Estimates, from a fitted model

Columns: ML-estimated energy gap [eV]; ML-estimated energy of formation [eV atom⁻¹]; ML-estimated bulk modulus K [GPa]; ML-estimated total thermal conductivity [W/(m K)]
Gd0.2In0.8V2BiO8 | 2.5 -2.16 93 1.86
YbH$_4$Se$_2$ | 2.2 -0.63 25.6 2.03
LiBiSe$_2$ (lithium bismuth selenide) | 0.21 -0.73 40.4 0.81
KTmTe$_2$ (potassium thulium telluride) | 2.4 -1.55 30.8 2.00
RbY$_2$AsS$_7$ | 2.5 -1.37 32.7 1.06
In$_{0.64}$Ga$_{0.36}$As (indium gallium arsenide) | 0.64 -0.32 63 8.1
OsAsTe | 0.69 -0.26 136 8.7
LaH$_{2.4}$F$_{0.6}$ | 2.4 -1.39 64 3.64